Approximate values from a learned model

[ML-r²SCAN] SrS [Fm-3m], (210) surface, from the bulk band edges: IP = 4.84 eV
[ML-HSE] SrCuO4 (strontium copper oxide) [C2/c], (111) slab, from the bulk band edges: IP = 6.70 eV